| Compound | Space group | Functional | Remark | Predicted band gap [eV] |
|---|---|---|---|---|
| KSrNbMoO6 | Fddd | ML-HSE | - | 0.29 |
| CsBiSeS | C2/m | ML-HSE | - | 1.96 |
| monoclinic Sr4FeMoO8 | C2/m | ML-HSE | - | 1.07 |
| C14H20NiN18S2 | P-1 | ML-HSE | - | 3.69 |
| orthorhombic Rb2TiGe3O9 | Pmmn | ML-DD-RSH-CAM with spin-orbit coupling | - | 7.52 |
| triclinic CsTmSiS4 | P1 | ML-HSE | 4f levels left out | 3.92 |
| trigonal Sc3Zn12Ga2CuAu10 | P-3m1 | ML-HSE | - | 0.00 |
| tetragonal SrIrP | P42/mmc | ML-HSE | - | 0.00 |